formula, space group, theory, remark, top zone-centre optical mode [cm^-1]
BaAgSb, P-6m2, ML-r²SCAN+rVV10, without LO-TO splitting, 143
LuNb3S6, P63/mcm, ML-DFT-r2SCAN, without LO-TO splitting, 432
CdZn2As2, P42/nmc, ML-r²SCAN+rVV10, without LO-TO splitting, 234
Sr2ZnSbP, P21/m, ML-r²SCAN+rVV10, without LO-TO splitting, 370
Bi3Al5O12, Ia-3d, ML-DFT-r2SCAN, without LO-TO splitting, 821
Mg5O6, C2/m, ML-r²SCAN+U, without LO-TO splitting, 708
Na3MoO4, Fddd, ML-r²SCAN+U, without LO-TO splitting, 752
Ni3OF5, P21, ML-r²SCAN+U, without LO-TO splitting, 680
Ba2FeBi3O8, P212121, ML-r²SCAN+U, without LO-TO splitting, 675
BaSrTeS, R3m, ML-r²SCAN+rVV10, without LO-TO splitting, 194
EuIn2TeSeS2, P-1, ML-r²SCAN+rVV10, without LO-TO splitting, 306
La2Ti6Be3Sn3O24, Pnma, ML-DFT-r2SCAN, without LO-TO splitting, 987
B2IrO6, P42/mnm, ML-DFT-r2SCAN, without LO-TO splitting, 1113
NiAlAs4, Pc, ML-DFT-HSE06, without LO-TO splitting, 356
LaMn4Si6GeO21, Pbam, ML-r²SCAN+U, without LO-TO splitting, 1145
AgSO3, P21/c, ML-DFT-r2SCAN, without LO-TO splitting, 1272